Calculated results with some random noise added

crystal, symmetry, system, method, remark, result
orthorhombic hafnium dioxide (HfO₂), Pca2₁, Hf-site Sc paired with Hf-site Ti, approximate DFT-HSE06, the host may rearrange around Sc_Hf–Ti_Hf(+1), E(+/0) - E_VBM 1.14 eV
wurtzite AlN, P63mc, Li on Al's site next to Y on Al's site, approximate DFT-HSE06, -, E(-/2-) - E_VBM 2.03 eV
alpha-quartz silicon dioxide, -, O-site C paired with an O vacancy defect, approximate DFT-HSE06, C_O–v_O(0) has rearranged away from the named sites; C_O–v_O(-1) has rearranged away from the named sites, E(0/-) - E_VBM 3.6 eV
alpha-Al2O3, R-3c, F on O's site next to interstitial H, approximate DFT-HSE06, -, E(0/2-) - E_VBM 7.52 eV
4H-silicon carbide, -, C-site F, approximate DFT-HSE06, -, E(0/-) - E_VBM 3.15 eV
A-type lanthanum(III) oxide, -, La-site Ge paired with O-site N, approximate DFT-HSE06, the host may rearrange around Ge_La–N_O(-2); some electrons of Ge_La–N_O(-4) may be the host's own, E(2-/4-) - E_VBM 4.57 eV
monoclinic ZrO2, P21/c, F on O's site next to Ga on Zr's site, approximate DFT-HSE06, -, E(0/2-) - E_VBM 4.86 eV